Estimated by a model fitted to DFT

| Formula | Theory | Remark | Ideal work of separation [J m-2] |
|---|---|---|---|
| Pm-3n Mo3Si(100)/P6_3/mmc MnAs(10-10) | surrogate r2SCAN+rVV10 | - | 2.86 |
| Pm-3m TbHg(100) on F-43m TiPtGe(100) | surrogate r2SCAN+rVV10 | this method failed a lab check: work of separation | 2.93 |
| F-43m AlSb(110) on I-42d CuGaSe2(110) | surrogate r2SCAN+rVV10 | - | 0.62 |
| P6/mmm YGa2(0001)/P6/mmm TiB2(10-12) | surrogate r2SCAN+rVV10 | - | 3.03 |
| P-4m2 AlGaAs2(001) [zincblende (100)]/Pnma SrHfO3(010) | surrogate r2SCAN+rVV10 | - | 1.41 |
| Fm-3m TbAs(100) on P-3m1 CaCd2P2(10-11) | surrogate r2SCAN+rVV10 | this method failed a lab check: work of separation | 0.89 |
| I4/mcm Hf2Si(001)/P-6m2 WC(10-10) | surrogate r2SCAN+rVV10 | - | 5.47 |
| Fm-3m Pt(110) on P4/mbm Ta3B2(110) | surrogate r2SCAN+rVV10 | - | 5.79 |